These calculated values have been blurred a little, so none is exact

SiC [F-43m], Fe migration by the interstitial mechanism, 3C, charge 0, unpaired electrons: 2 by approximate HSE06 => migration enthalpy (in all three dimensions) 2.79 eV
C [Fd-3m], complex of Al in place of one C atom and As replacing a C atom by approximate HSE06 => fixed-charge binding energy for Al_C(0) + As_C(+1) → Al_C–As_C(+1) -0.13 eV
wurtzite GaN, P on the N sublattice with a single C atom replacing N as its nearest neighbour by approximate HSE06 => CBM-referenced depth of ε(+3/+1) 2.48 eV
corundum (Al2O3), Mg atom occupying an Al site paired with a V_Al vacancy by approximate HSE06 (remark: Mg_Al–v_Al(0) can rearrange into a lower defect; Mg_Al–v_Al can rearrange into a lower defect; v_Al can rearrange into a lower defect) => binding energy with pair and constituents neutral 0.77 eV